# Neural-network predictions (not calculations)

- Pt5Dy6O12 in Pm-3m, no. 221, (100) surface plane: ML-r²SCAN specific surface energy 1.24 J m⁻²
- RbCdAs in P4/nmm, no. 129, (102) surface plane: ML-GGA-PBEsol specific surface energy 0.33 J m⁻²
- DyPt2Ge2 in P4/nmm, no. 129, (103) surface plane: ML-r²SCAN specific surface energy 1.08 J m⁻²
- HgInAlSnAs4 in P-421m, (110) surface: ML-r²SCAN specific surface energy 0.59 J m⁻²
- CaAg2Se2 in P-3m1, no. 164, (10-12) surface plane: ML-r2SCAN+rVV10 specific surface energy 0.58 J m⁻²
- Bi2SnS2 in P2_1/c, no. 14, (10-1) surface plane: ML-r²SCAN specific surface energy 0.17 J m⁻²
- Sr3Zr4O12 in Im-3, no. 204, (301) surface plane: ML-r2SCAN+rVV10 specific surface energy 1.32 J m⁻²
- zirconium monosilicide in Cmcm, no. 63, (010) surface plane: ML-GGA-PBEsol specific surface energy 2.12 J m⁻²
- MgPdPt in F-43m, no. 216, (111) surface plane: ML-r2SCAN+rVV10 specific surface energy 1.61 J m⁻²
- FeCo2Ge3 in P2_12_12_1, no. 19, (001) surface plane: ML-r²SCAN specific surface energy 1.29 J m⁻²
- Ti8C3Bi2 in C2/m, no. 12, (111) surface plane: ML-r²SCAN specific surface energy 1.39 J m⁻²
- Ca8AuSb5 in I-4, no. 82, (102) surface plane: ML-r2SCAN+rVV10 specific surface energy 0.77 J m⁻²